Estimated by a model fitted to DFT

{"compound": "CeO₂(111) on K₃Bi(0001)", "method": "estimated r2SCAN+rVV10", "separation work [J m⁻²]": 0.66}
{"compound": "P-3m1 ZrTe2(0001) on P6/mmm Li3N(10-10)", "method": "estimated r2SCAN+rVV10", "remark": "this method failed a lab check: work of separation", "separation work [J m⁻²]": 0.57}